melt-quenched amorphous SiO$_2$-MgO-Y$_2$O$_3$ (26.7 mol% MgO and 7 mol% Y$_2$O$_3$, balance SiO$_2$) by ML-DFT (r2SCAN) (remark: a learned potential made the glass) -> formation energy per atom (ΔE$_f$) -3.04 eV/atom